Rough figures, taken from calculations and perturbed at random

{"compound": "polar orthorhombic HfO2", "system": "Y_Hf-V_O pair", "method": "approximate HSE06", "thermodynamic charge transition level (0/-1) from the valence band [eV]": 4.64}
{"compound": "wurtzite GaN", "system": "B_Ga substitutional defect directly beside Mn substituting for Ga", "method": "approximate HSE06", "E(+1/0) − E_VBM [eV]": 0.73}